Surrogate-model predictions

According to surrogate HSE06, one Mn atom in place of a host Hf atom adjacent to Sn occupying one Hf site in baddeleyite-type HfO2 (remark: shallow levels aren't counted) has a CBM-referenced depth of ε(+1/0) of 4.57 eV.
At the ML-estimated HSE06 level, Cl at a C site beside B on the C site in 3C-SiC shows a binding energy (Fermi level at the conduction band's bottom) of 0.81 eV.
According to estimated HSE06, Si on the O sublattice immediately neighbouring the F-on-O substitution in monoclinic ZrO2 (space group P21/c) (remark: shallow levels aren't counted) has an energy of the +7/+5 transition below the conduction band bottom of 3.06 eV.
At the estimated HSE06 level, a nearest-neighbor pair of a hydrogen interstitial and beryllium substituting for gallium in ZB GaAs (remark: shallow levels aren't counted) shows a transition level above valence band (0/-2) of 1.34 eV.